Formula; Theory; Specific mass [g/cc]
Si₂₇.₃Mg₉.₁O₆₃.₆ glass; an ML model of a learned potential; 2.34
Si₂₃.₃Ba₁₁.₈Ta₁.₈O₆₃ glass; an ML model of a learned potential; 3.64